Estimated by a model fitted to DFT

bixbyite In2O3, W atom at an interstitial site in charge state +2; estimated HSE06; activation energy for migration 1.74 eV
diamond-cubic Ge, interstitial Ge paired with a K interstitial; estimated HSE06; binding energy (positive if they attract) (Ge_i(0) + K_i(+1) + 2 e⁻ → Ge_i–K_i(-1)) 0.46 eV
3C-SiC, Sn on Si moving with a neighbouring V_Si in the 0 charge state; surrogate r2SCAN; diffusion barrier 5.57 eV
α-Al2O3 [R-3c], Fe at an Al site next to Ga replacing an Al atom; estimated HSE06 (remark: shallow levels aren't counted); +1/0 level, VBM-referenced 1.15 eV
2H-WSe2, pair made of a potassium-on-tungsten substitution and the vanadium interstitial; ML-estimated hybrid DFT (HSE06) (remark: shallow levels aren't counted); trap level Et − Ev (−/2−) 0.77 eV
InP [F-43m], migration of interstitial scandium, zinc-blende, charge +3; ML-predicted r2SCAN; migration barrier 1.63 eV
Si [Fd-3m], Au_Si–V_Si pair in charge state -1, diamond-cubic; ML-estimated r2SCAN; migration enthalpy 1.49 eV
monoclinic HfO2, Pd_i(0); surrogate HSE06; kinetic barrier to long-range diffusion 2.32 eV
GaAs [F-43m], interstitial Hf diffusion, zinc-blende, charge 0; surrogate r2SCAN; migration barrier 1.76 eV
ceria (CeO2), F_O-H_i pair; estimated HSE06; binding energy with pair and constituents neutral 0.12 eV
AlAs [F-43m], Zr_int(+1), zinc-blende; ML-predicted r2SCAN; long-range migration barrier 2.2 eV
2H-MoS2 [P63/mmc], Mo monovacancy immediately neighbouring Al at a site normally held by Mo; estimated HSE06; fixed-charge binding energy (q = -2) 0.88 eV
bulk 2H-WS2, interstitial F atom and a vacancy on the S sublattice on neighbouring sites; ML-estimated HSE06; binding energy of the pair in charge state -1 0.78 eV
GeO2, N interstitial in charge state 0, α-quartz; surrogate r2SCAN; kinetic barrier to long-range diffusion 1.37 eV
c-BN, C on N's site next to interstitial Li; ML-estimated HSE06; binding energy for C_N(0) + Li_i(+1) → C_N–Li_i(+1) 0.5 eV
LaAlO3 [R-3c], N interstitial [-3], rhombohedral; surrogate r2SCAN; kinetic barrier to long-range diffusion 1.63 eV